C15H12Br2N2 in P-1 was studied in ML-r2SCAN+rVV10, where its ΔH_f equals 0.02 eV per atom.